formula; space group; method; dip reflectivity R_dip [%]
orthorhombic Pd3Ge; Immm, #71; ML-r²SCAN; 50.7
tetragonal Sc5Ga2Al; I4/mcm, #140; ML-r²SCAN; 37.3